# Predictions of a model fitted to DFT for known or invented materials

## orthorhombic Ag₂GeO₃ (001)/rhombohedral RbNdS₂ (10-14) stack, coincidence cell 2
ML-r2SCAN+rVV10 with HSE06 band edges results
remark: 4f levels left out
valence band offset of Ag₂GeO₃ with respect to RbNdS₂: -0.07 eV

## cubic VFeSb (110)/cubic C (111) stack
ML-r2SCAN+rVV10 with HSE06 band edges results
valence band offset of VFeSb with respect to C: 0.39 eV

## Pnnm RuP2(010) on I222 Ag2BaSnS4(100)
ML-r2SCAN+rVV10 with HSE06 band edges results
valence band offset of RuP₂ with respect to Ag₂BaSnS₄: -0.79 eV

## orthorhombic LaGaO₃ (100)/tetragonal CaHBr (001) stack
ML-r2SCAN+rVV10 with HSE06 band edges results
valence band offset of LaGaO₃ with respect to CaHBr: -0.32 eV